# Values estimated by a neural network for possibly hypothetical materials (not calculations)

ML-r2SCAN with HSE06's shift predicts that amorphous Ge17Zn13Te53Se17 (remark: a learned potential made the glass; this method failed a lab check) has an estimated E$_{Tauc}$ of 0.77 eV.